compound, symmetry, case, theory, remark, result
rubidium vanadium sulfide (RbVS₂), "P6₃mc, No. 186", -, ML-HSE06, -, predicted band-gap energy 1.5 eV
lanthanum uranium oxide (La₆UO₁₂), "R3̄, No. 148", (101̄0) surface plane, ML-r2SCAN+rVV10, -, E_vac − E_VBM 4.7 eV
BaVInF9, C2, -, ML-r2SCAN+U, -, bulk modulus B0 41 GPa
Rb4ThMo4O16, C2/c, interstitial H, ML-HSE06, further charges may be stable, charge-state transition level (0/1+) referenced to the VBM 3.8 eV
Ti4N5, I4/m, (130) surface, ML-PBEsol, -, surface energy 1.4 J/m2
TiF4, I4/mmm, (213) surface, ML-r2SCAN+rVV10, -, E_vac − E_VBM 10.3 eV
magnesium rhenium hydride (Mg₂ReH₆), "R3̄m, No. 166", (0001) surface plane, ML-r2SCAN, -, surface energy 0.4 J/m2
"interface of AlₓGa₁₋ₓAs (x = 0.125) with GaAs₁₋ₓSbₓ (x = 0.25), coherently strained to (110)-oriented In₀.₂₅Al₀.₇₅As", -, -, ML-HSE06 with spin–orbit coupling, this method failed a lab check, valence band lineup (Al₀.₁₂₅Ga₀.₈₇₅As measured from GaAs₀.₇₅Sb₀.₂₅) -0.3 eV